ML-r²SCAN with HSE06 band edges predicts that a sulfur-on-cadmium antisite defect in CdBaS<sub>2</sub> in #33 (remark: further charges may be stable) has a transition level above valence band (+1/0) of 0.8 eV.
ML-HSE06 predicts that P on Al's site in AlScP2 in I-42d (remark: further charges may be stable) has a transition level above valence band (+1/0) of 1.4 eV.
ML-r²SCAN+rVV10 with HSE06 band edges predicts that F on S's site in BaS2 in C2/c (remark: further charges may be stable) has a transition level above valence band (+1/0) of 0.9 eV.
ML-r²SCAN+rVV10 with HSE06 band edges gives the selenium vacancy in CsCu<sub>2</sub>NbSe<sub>4</sub> in #40 (remark: further charges may be stable) a transition level above valence band (+1/0) of 1.0 eV.
ML-HSE06 predicts that sulfur-site nitrogen in Ag<sub>3</sub>NbSe<sub>2</sub>S<sub>2</sub> in #35 (remark: further charges may be stable) has a transition level above valence band (+1/0) of 0.1 eV.
ML-r²SCAN with HSE06 band edges gives a phosphorus-on-thallium antisite defect in Tl<sub>3</sub>AlP<sub>4</sub> in #215 (remark: further charges may be stable) a transition level above valence band (+1/0) of 0.9 eV.
ML-HSE06 gives selenium-site arsenic in Ba<sub>2</sub>Be<sub>4</sub>Se<sub>13</sub> in #14 (remark: further charges may be stable) a transition level above valence band (+1/0) of 0.3 eV.
ML-DD-RSH-CAM predicts that H on O's site in Li6Si2W2O13 in P212121 (remark: further charges may be stable) has a transition level above valence band (+1/0) of 5.5 eV.
ML-r²SCAN with HSE06 band edges gives a sulfur-on-yttrium antisite defect in ordered Y<sub>2</sub>Te<sub>0.5</sub>S<sub>2.5</sub> in #12 (remark: further charges may be stable) a transition level above valence band (+1/0) of 0.5 eV.
ML-DD-RSH-CAM predicts that the nitrogen vacancy in CaSi<sub>6</sub>N<sub>8</sub> in #44 (remark: further charges may be stable) has a transition level above valence band (+1/0) of 4.0 eV.
ML-HSE06 gives oxygen-site chlorine in Sr<sub>5</sub>V<sub>3</sub>O<sub>12</sub>F in #176 (remark: further charges may be stable) a transition level above valence band (+1/0) of 3.3 eV.
ML-HSE06 predicts that tin-site antimony in Ag<sub>2</sub>BeSnS<sub>4</sub> in #82 (remark: further charges may be stable) has a transition level above valence band (+1/0) of 1.2 eV.
ML-HSE06 gives strontium-site sodium in SrO in #57 (remark: further charges may be stable) a transition level above valence band (+1/0) of 0.2 eV.
ML-r²SCAN with HSE06 band edges gives a native boron interstitial in Rb<sub>3</sub>BO<sub>3</sub> in #14 (remark: further charges may be stable) a transition level above valence band (+1/0) of 2.8 eV.
ML-DD-RSH-CAM gives C on N's site in ZnGdON in Pca21 (remark: further charges may be stable) a transition level above valence band (+1/0) of 1.1 eV.
ML-HSE06 predicts that lutetium-site niobium in Sr<sub>2</sub>Lu<sub>2</sub>O<sub>7</sub> in #74 (remark: further charges may be stable) has a transition level above valence band (+1/0) of 3.0 eV.
ML-DD-RSH-CAM gives V on Ga's site in RbGaCr2O8 in C2/m (remark: further charges may be stable) a transition level above valence band (+1/0) of 2.5 eV.
ML-DD-RSH-CAM gives samarium-site iron in CsSm(CO<sub>3</sub>)<sub>2</sub> in #15 (remark: further charges may be stable; 4f levels left out) a transition level above valence band (+1/0) of 1.4 eV.
ML-r²SCAN with HSE06 band edges gives gallium-site tin in ordered GaAs<sub>0.75</sub>Sb<sub>0.25</sub> in #215 (remark: further charges may be stable) a transition level above valence band (+1/0) of 0.7 eV.
ML-HSE06 gives zinc-site aluminum in ordered Mg<sub>0.25</sub>Hg<sub>0.25</sub>Zn<sub>0.5</sub>Se in #121 (remark: further charges may be stable) a transition level above valence band (+1/0) of 2.0 eV.
ML-HSE06 gives the germanium vacancy in BeGeO<sub>3</sub> in #185 (remark: further charges may be stable) a transition level above valence band (+1/0) of 1.5 eV.
ML-HSE06 predicts that zinc-site aluminum in ZnGa<sub>2</sub>GeN<sub>4</sub> in #121 (remark: further charges may be stable) has a transition level above valence band (+1/0) of 3.0 eV.
ML-r²SCAN with HSE06 band edges predicts that oxygen-site nitrogen in ZnCO<sub>3</sub> in #167 (remark: further charges may be stable) has a transition level above valence band (+1/0) of 0.4 eV.
ML-r²SCAN with HSE06 band edges gives a Sr vacancy in tetragonal SrCaSN₂ in P4₂/mmc, No. 131 (remark: further charges may be stable) a transition level above valence band (+1/0) of 0.3 eV.